Machine-learning estimates, not calculations

* polar orthorhombic HfO2 [Pca21], K replacing Hf neighboring an interstitial N atom (K_Hf–N_i): ML-HSE (remark: shallow levels aren't counted) (-/2-) thermodynamic transition level above the valence band edge 2.57 eV
* c-In2O3, Te replacing O neighboring Te replacing O (Te_O–Te_O): estimated HSE Eb (Te_O (q = 0) + Te_O (q = 0) -> (Te_O-Te_O) (q = 0), positive if bound) 0.4 eV
* GaAs, Nb replacing Ga neighboring S replacing As (Nb_Ga–S_As): estimated HSE Eb (Fermi energy at the valence band edge, positive if bound) -0.64 eV
* 2H-MoS2, Ba replacing Mo neighboring N replacing S (Ba_Mo–N_S): ML-estimated HSE (remark: shallow levels aren't counted) (2-/3-) thermodynamic transition level above the valence band edge 1.42 eV
* ZrHfO4 [Pc], Cu replacing Hf neighboring Sr replacing Hf (Cu_Hf–Sr_Hf), an ordered alloy: ML-HSE (remark: shallow levels aren't counted) (2-/3-) thermodynamic transition level above the valence band edge 1.7 eV
* ZnSe, interstitial Pt diffusion, q=+2: surrogate HSE migration barrier 0.83 eV
* InGaZnO4 [P2/m], Ge on In's site next to Re on Ga's site, an ordered alloy: estimated HSE (remark: shallow levels aren't counted) (5+/4+) thermodynamic transition level above the valence band edge 1.07 eV
* TaN [P-6m2], migration of the B_Ta–V_Ta pair, WC-type: ML-r²SCAN migration barrier 3.31 eV
* YF3 [Pnma], interstitial B diffusion, orthorhombic, q=+3: ML-r²SCAN migration barrier 1.06 eV
* 3C-SiC [F-43m], B on C's site next to Ge on C's site: estimated HSE Eb (Fermi energy at mid-gap, positive if bound) 0.14 eV
* cuprite (Cu2O), Ba replacing Cu neighboring Mn replacing Cu (Ba_Cu–Mn_Cu): ML-predicted HSE (remark: shallow levels aren't counted) (2+/+) thermodynamic transition level above the valence band edge 0.94 eV
* zincblende SiGe [F-43m], Lu replacing Ge neighboring Sn replacing Si (Lu_Ge–Sn_Si), an ordered alloy: ML-HSE Eb (Lu_Ge (q = +1) + Sn_Si (q = 0) -> (Lu_Ge-Sn_Si) (q = +1), positive if bound) 0.37 eV
* monoclinic ZrO2, Si replacing Zr neighboring Sn replacing Zr (Si_Zr–Sn_Zr): surrogate HSE Eb (Fermi level at the host's own trapped hole's level, positive if bound) 0.16 eV
* wurtzite ZnO [P63mc], Sb on Zn's site next to interstitial F: estimated HSE Eb (neutral pair from neutral constituents, positive if bound) 2.78 eV
* beta-Si3N4 [P63/m], Hf on Si's site next to interstitial C: ML-estimated HSE (remark: shallow levels aren't counted) (0/-) thermodynamic transition level below the conduction band edge 2.54 eV
* monoclinic Ga2O3, Se replacing O neighboring Zn replacing Ga (Se_O–Zn_Ga): ML-HSE Eb (Se_O (q = +2) + Zn_Ga (q = +1) -> (Se_O-Zn_Ga) (q = +3), positive if bound) 2.38 eV
* diamond-cubic Ge [Fd-3m], S on Ge's site next to Zn on Ge's site: ML-predicted HSE Eb (S_Ge (q = +2) + Zn_Ge (q = -2) -> (S_Ge-Zn_Ge) (q = 0), positive if bound) 1.73 eV
* cubic BN, Ni replacing B neighboring Y replacing B (Ni_B–Y_B): ML-predicted HSE (remark: shallow levels aren't counted) (2+/+) thermodynamic transition level above the valence band edge 0.17 eV
* 2H-WS2, Zn replacing W neighboring an interstitial N atom (Zn_W–N_i): surrogate HSE (remark: shallow levels aren't counted) (0/-) thermodynamic transition level above the valence band edge 0.37 eV
* α-quartz SiO2 [P3221], interstitial Cu atom neighboring an interstitial H atom (Cu_i–H_i): estimated HSE (remark: shallow levels aren't counted) (3+/2+) thermodynamic transition level below the conduction band edge 7.11 eV
* TiC [Fm-3m], migration of the Sn_C–V_C pair, rock-salt: estimated r²SCAN migration barrier 5.38 eV
* CaF2 [Fm-3m], In replacing Ca neighboring a vacancy on the F sublattice (In_Ca–V_F): estimated HSE Eb (In_Ca (q = +1) + V_F (q = 0) -> (In_Ca-V_F) (q = +1), positive if bound) 1 eV
* zinc-blende CdTe [F-43m], Br on Te's site next to I on Te's site: ML-estimated HSE Eb (Fermi energy at the valence band edge, positive if bound) -0.18 eV
* Si, substitutional Ag neighboring substitutional Ga (Ag_Si–Ga_Si): ML-HSE Eb (Ag_Si (q = +1) + Ga_Si (q = -1) -> (Ag_Si-Ga_Si) (q = 0), positive if bound) 1.16 eV
* Si2N2O [Cmc21], Co migration by the interstitial mechanism, orthorhombic, charge +3: ML-predicted r²SCAN migration barrier 0.77 eV
* A-La2O3, Mo replacing La neighboring Y replacing La (Mo_La–Y_La): estimated HSE Eb (Fermi energy at the conduction band edge, positive if bound) 0 eV
* alpha-Al2O3 [R-3c], Hf replacing Al neighboring an interstitial Li atom (Hf_Al–Li_i): surrogate HSE Eb (Hf_Al (q = -1) + Li_i (q = -1) -> (Hf_Al-Li_i) (q = -2), positive if bound) 1.78 eV
* GaN, Si replacing Ga neighboring a vacancy on the N sublattice (Si_Ga–V_N): surrogate HSE (remark: shallow levels aren't counted) (2+/+) thermodynamic transition level above the valence band edge 2.43 eV
* AlN, Mn replacing Al neighboring a vacancy on the Al sublattice (Mn_Al–V_Al): ML-predicted HSE Eb (neutral pair from neutral constituents, positive if bound) 0.72 eV
* HfSiO4 [I41/amd], Mg replacing Hf neighboring Nb replacing Si (Mg_Hf–Nb_Si): surrogate HSE (remark: shallow levels aren't counted) (+/-) thermodynamic transition level above the valence band edge 0.7 eV
* Y2O3 [Ia-3], interstitial Co diffusion, bixbyite, q=0: ML-r²SCAN migration barrier 0.78 eV
* InP, migration of the C_P–V_P pair, q=-2: ML-HSE migration barrier 2.13 eV